ML estimates (not simulated directly):

ML-DFT-r2SCAN predicts that tetragonal NaBa4Be2Zr2B6S18Cl3 (P42nm, tetragonal) has an estimated band gap of 2.22 eV. ML-r2SCAN+U predicts that Li3UF6 (Cmcm) has an estimated band gap of 2.26 eV. ML-DFT-r2SCAN predicts that monoclinic Sc9Al6Ga3Si10C5 (P2/m, monoclinic) has an estimated band gap of 0.00 eV. ML-DFT-r2SCAN gives Mn3Al5 (Cmmm) an estimated band gap of 0.00 eV. ML-DFT-r2SCAN gives monoclinic AgMo2Se5 (C2/m, monoclinic) an estimated band gap of 0.00 eV. ML-DFT-r2SCAN gives orthorhombic Ca6Cr3In26Ni3 (I212121, orthorhombic) an estimated band gap of 0.00 eV. ML-r2SCAN+U+rVV10 gives NiWO4 (C2/m) an estimated band gap of 3.47 eV. ML-DFT-r2SCAN predicts that orthorhombic Er2Co2Sn (Immm, orthorhombic) (remark: 4f levels left out) has an estimated band gap of 0.00 eV. ML-DFT-r2SCAN gives FeIn2 (P4/mmm) an estimated band gap of 0.00 eV. ML-r2SCAN+U gives Ba3CoPdRuO9 (P-1) an estimated band gap of 0.93 eV. ML-DFT-r2SCAN gives cubic K2AmTeO6 (Fm-3m, cubic) an estimated band gap of 0.46 eV. ML-optB86b-vdW gives tetragonal Be2Cu2B2S5 (P-42m, tetragonal) an estimated band gap of 1.32 eV.